Throughout this document, values are a machine-learned model's estimates of what the named functional would produce, not calculations or measurements. Some random noise has been added.

For the binding energy (positive if they attract) (between neutral defects) for the Fe–C complex (Fe$_{i}$–C$_{i}$) in cubic scandium oxide (Ia-3, cubic), the estimated HSE value is 3.71 eV.
For reference, the estimated HSE E$_{bind}$ (neutral pair from neutral constituents, isolated defects minus complex) for a tellurium–molybdenum defect pair (Te$_\text{O}$–Mo$_\text{i}$) in α-quartz GeO$_2$ (P3$_1$21) is about -0.7 eV.
The estimated HSE number for the binding energy Eb (positive means attraction) for neutral defects of a defect pair of a Bi substitutional on C and a W substitutional on Si in zinc-blende silicon carbide is 2.0 eV.
For reference, the estimated HSE pair stabilization energy (energy saved by combining two neutral defects into a neutral complex) for a pair of adjacent defects in ML WS2 comprising a single Ba atom replacing W and the Ba_W substitutional defect is about 1.60 eV.
We report the estimated HSE binding energy of the complex (neutral defects, energy released on pairing) for a complex of substitutional Te on the O site and an interstitial vanadium atom in alpha-quartz silica as -0.05 eV.
Estimated binding energy (positive if they attract) (between neutral defects) for a pair made of a F substitutional on O and a Sb substitutional on O in ceria (cerium dioxide) (estimated HSE): 1.5 eV.
The entry for a Br substitutional on S neighboring a Nb substitutional on W in 2H-WS2 records the estimated HSE complex binding energy for neutral pair from neutral constituents (energy released on pairing) as 2.10 eV.
Going by estimated HSE, the binding energy (energy cost of separating the pair) for neutral defects for S_{i}-C_{Si} in β-silicon nitride (P63/m) should be 1.74 eV.
This section concerns Ti on Ge's site next to Y on Ge's site in alpha-quartz GeO2 (P3121), whose pair binding energy for neutral pair from neutral constituents (energy cost of separating the pair) in estimated HSE is 0.2 eV.
Checked the estimated HSE E_b for neutral defects (isolated defects minus complex) for a defect pair of a sodium interstitial defect and a molybdenum interstitial defect in cubic CdTe and got 1.0 eV.
